Predictions of a model fitted to DFT for materials that may not exist.

Zr₁₁Sb₅ [I422, #97] was studied in ML-r²SCAN, where its reflectance (650 nm) equals 53.0 %.
InYLa₂N [P4/mmm, #123] was studied in ML-r²SCAN, where its reflectance (650 nm) equals 54.7 %.
Au₅Ag₁₂Ga₈Sr₅ [I4̄3m, #217] was studied in ML-r²SCAN, where its reflectance (650 nm) equals 68.0 %.
Within ML-r²SCAN, Pd₂Mg₅Ca [Immm, #71] is found to have a reflectance (650 nm) of 83.8 %.
Bi₂AlPd [I4̄2d, #122] was studied in ML-r2SCAN+rVV10, where its reflectance (650 nm) equals 56.7 %.
Cr₃Pd₄La₂ [C2/m, #12] was studied in ML-r²SCAN, where its reflectance (650 nm) equals 52.3 %.
InSi₁₈As₆ [P1, #1] was studied in ML-r²SCAN, where its reflectance (650 nm) equals 36.2 %.
Within ML-r²SCAN, Al₄MnLa [Cmcm, #63] is found to have a reflectance (650 nm) of 59.9 %.
Sc₄TeS₂ [Cmcm, #63] was studied in ML-r²SCAN, where its reflectance (650 nm) equals 54.5 %.
Al₂WTi [I4/mmm, #139] was studied in ML-r²SCAN, where its reflectance (650 nm) equals 55.0 %.
AlZnCo₂ [Fm3̄m, #225] was studied in ML-r²SCAN, where its reflectance (650 nm) equals 57.6 %.
Within ML-r2SCAN+rVV10, Ca5SnGe4 [I4/m] is found to have a reflectance (650 nm) of 46.1 %.
LaRhTaO [P4/nmm] was studied in ML-r²SCAN, where its reflectance (650 nm) equals 44.6 %.
WYSi₃ [P2₁/m, #11] was studied in ML-r²SCAN, where its reflectance (650 nm) equals 48.3 %.
Within ML-r2SCAN+rVV10, Rh₂As₅ [Cmcm, #63] is found to have a reflectance (650 nm) of 48.5 %.
Within ML-r2SCAN+rVV10, In₃AgSb [P2₁/m, #11] is found to have a reflectance (650 nm) of 74.7 %.
InAu₄Ir [I4̄m2, #119] was studied in ML-r²SCAN, where its reflectance (650 nm) equals 59.9 %.
Within ML-r²SCAN, Zn₁₁LaCa [C2/m, #12] is found to have a reflectance (650 nm) of 67.1 %.
Within ML-r2SCAN+rVV10, Bi₄As₃Se [C2/m, #12] is found to have a reflectance (650 nm) of 77.3 %.
Pd₂RhY₈ [C2/m, #12] was studied in ML-r²SCAN, where its reflectance (650 nm) equals 53.7 %.
MgPd7 [P4/nmm] was studied in ML-r²SCAN, where its reflectance (650 nm) equals 69.8 %.
Within ML-r2SCAN+rVV10, Y₄SiAsTe₂ [P2/m, #10] is found to have a reflectance (650 nm) of 35.6 %.
VPd2GaGe [P4/nmm] was studied in ML-r²SCAN, where its reflectance (650 nm) equals 54.2 %.
Ca₄SnGe₄Rh [Pm, #6] was studied in ML-r²SCAN, where its reflectance (650 nm) equals 46.8 %.
Within ML-r²SCAN, Ca3Ni3Pd [Cmcm] is found to have a reflectance (650 nm) of 53.8 %.
Within ML-r²SCAN, Nb₄Ni₅Si₄ [I4/m, #87] is found to have a reflectance (650 nm) of 53.8 %.
Within ML-r²SCAN, Mg2Ti8N11 [P-1] is found to have a reflectance (650 nm) of 27.1 %.
Ba7In4Ga6Rh5 [C2/m] was studied in ML-r²SCAN, where its reflectance (650 nm) equals 51.6 %.
Within ML-r²SCAN, CuPtTa [I4mm, #107] is found to have a reflectance (650 nm) of 50.1 %.
NiZn₁₁Y [C2/m, #12] was studied in ML-r²SCAN, where its reflectance (650 nm) equals 59.7 %.
Al₄ZnCu₇ [P1̄, #2] was studied in ML-r²SCAN, where its reflectance (650 nm) equals 59.1 %.
Au₂CuSr₂ [C2/m, #12] was studied in ML-r²SCAN, where its reflectance (650 nm) equals 55.6 %.